Output of a DFT surrogate for known or invented materials:

We ran ML-r²SCAN on the (101) surface of ZrZn2B (P4/mmm) and found that its γ$_{surf}$ is 2.0 J m-2.

We ran ML-r2SCAN+rVV10 on Co6GeInN2 (C2/m) and found that its rigidity modulus is 79 GPa.

When Ba3Nb2O7 (I4/mmm) is calculated with ML-r²SCAN (remark: without LO-TO splitting), the top zone-centre optical mode is 580 cm⁻¹.

We ran ML-r²SCAN on Ca$_{2}$Au$_{4}$GeBi (P-3m1) and found that its plasma frequency ω$_{p}$ is 4.4 eV.